Machine-learning estimates, not calculations

estimated HSE06 gives the boron–titanium complex (B$_\text{Hf}$–Ti$_\text{Hf}$) in m-hafnium(IV) oxide a binding energy (isolated defects minus complex) for (B$_\text{Hf}$-Ti$_\text{Hf}$)$^{×}$ formed from B$_\text{Hf}^{×}$ + Ti$_\text{Hf}^{×}$ of 0.32 eV.
ML-HSE06 predicts that the lithium–nitrogen complex (Li$_\text{Al}$–N$_\text{O}$) in α-aluminum(III) oxide has a binding energy (isolated defects minus complex) for (Li$_\text{Al}$-N$_\text{O}$)$^{•••}$ formed from Li$_\text{Al}^{×}$ + N$_\text{O}^{•••}$ of 3.85 eV.
ML-predicted HSE06 predicts that the oxygen–lithium complex (O$_\text{N}$–Li$_\text{i}$) in wurtzite gallium mononitride has a binding energy (isolated defects minus complex) for (O$_\text{N}$-Li$_\text{i}$)$^{×}$ formed from O$_\text{N}^{•}$ + Li$_\text{i}^{•}$ + 2 e⁻ of -0.33 eV.
ML-predicted HSE06 gives the copper–oxygen complex (Cu$_\text{Ge}$–O$_\text{Ge}$) in α-quartz germanium(IV) oxide in P3$_1$21 a binding energy (isolated defects minus complex) for (Cu$_\text{Ge}$-O$_\text{Ge}$)$^{••}$ formed from Cu$_\text{Ge}^{×}$ + O$_\text{Ge}^{••}$ of 1.5 eV.